Approximate values: calculated results with some random noise added.

When PtTeSe/Cu₂WS₄ bilayer (remark: this method failed a lab check: barrier for holes) is treated with approximate r2SCAN+rVV10 with HSE06 band edges, the VBO (Cu₂WS₄ relative to PtTeSe) is -0.67 eV.
Evaluating the energy of the lowest-lying structure found with net charge 0 and pair distance 4.98 Å, referenced to the closest pair for Sr on Hf's site next to a vacancy of O in monoclinic HfO2 (P21/c) with approximate DFT-r2SCAN gives 1.2 eV.
Based on approximate DFT-HSE06, the E_bind (neutral defects, positive = bound) for Al on Hf's site next to La on Hf's site in HfZrO4 (Pc, an ordered alloy) (remark: the host may rearrange around Al_Hf–La_Hf(0)) is estimated at 1.85 eV.
Evaluating the upper limit of the migration energy for three-dimensional diffusion for the Y–vacancy pair moving on the Sc sublattice in bixbyite Sc₂O₃ (triply negative) with approximate DFT-r2SCAN gives 3.03 eV.
The Schottky barrier Φp obtained with approximate r2SCAN+rVV10 with HSE06 band edges for ML PbI₂ on a W(100) electrode (remark: the sheet didn't stay whole; this method failed a lab check: a barrier's change between two contacts, against spectra) is 1.12 eV.
Approximate r2SCAN (VASP, relaxed) | Ga for Si in plane 4 (site 1, with 4 Si as neighbours) at a contact of amorphous Ti0.33Si0.67 on Si, sample 1 | bulk-to-site segregation energy | about -0.5 eV
Question: For MoSe2 on BiTeCl (remark: this method failed a lab check: barrier for holes), what is the VBO (BiTeCl relative to MoSe₂) in approximate r2SCAN+rVV10 with HSE06 band edges? Answer: about -1.27 eV.
